Predictions of a model fitted to DFT for possibly hypothetical materials:

When the InAs₁₋ₓPₓ (x = 0.9375)/AlₓGa₁₋ₓAs (x = 0.25) interface, strained to In₀.₃₇₅Ga₀.₆₂₅As (001) is calculated with ML-HSE06 + spin-orbit coupling (remark: this method failed a lab check), the hole barrier from the first layer into the second is -0.3 eV.
We ran ML-HSE06 + spin-orbit coupling on ZnS0.5625Te0.4375/In0.25Al0.625Ga0.125As0.75P0.25 on GaP0.9375Sb0.0625(001) (remark: this method failed a lab check) and found that its hole barrier from the first layer into the second is -0.1 eV.
When the AlₓGa₁₋ₓAs (x = 0.875)/In₀.₁₂₅Al₀.₁₂₅Ga₀.₇₅As₀.₉₃₇₅Sb₀.₀₆₂₅ interface, strained to In₀.₅Al₀.₅P (110) is calculated with ML-HSE06 + spin-orbit coupling (remark: this method failed a lab check), the hole barrier from the first layer into the second is -0.6 eV.
When the InAs₁₋ₓPₓ (x = 0.6875)/AlₓGa₁₋ₓSb (x = 0.25) interface, strained to In₀.₀₆₂₅Ga₀.₉₃₇₅Sb (001) is calculated with ML-HSE06 + spin-orbit coupling (remark: this method failed a lab check), the hole barrier from the first layer into the second is -0.6 eV.
We ran ML-HSE06 + spin-orbit coupling on the In₀.₀₆₂₅Al₀.₆₈₇₅Ga₀.₂₅N/InₓAl₁₋ₓN (x = 0.25) interface, strained to GaN (0001) (remark: this method failed a lab check) and found that its hole barrier from the first layer into the second is -0.2 eV.
When the In₀.₈₁₂₅Ga₀.₁₈₇₅As₀.₁₈₇₅P₀.₈₁₂₅/CdₓMg₁₋ₓS (x = 0.5) interface, strained to In₀.₇₅Ga₀.₂₅P (110) is calculated with ML-HSE06 + spin-orbit coupling (remark: this method failed a lab check), the hole barrier from the first layer into the second is 1.6 eV.
When GaAs0.0625P0.9375/AlAs0.75P0.25 on AlAs(001) is calculated with ML-HSE06 + spin-orbit coupling (remark: this method failed a lab check), the hole barrier from the first layer into the second is 0.4 eV.
We ran ML-HSE06 + spin-orbit coupling on the ZnₓCd₁₋ₓSe (x = 0.4375)/InₓGa₁₋ₓAs (x = 0.5625) interface, strained to InP (001) (remark: this method failed a lab check) and found that its hole barrier from the first layer into the second is -0.8 eV.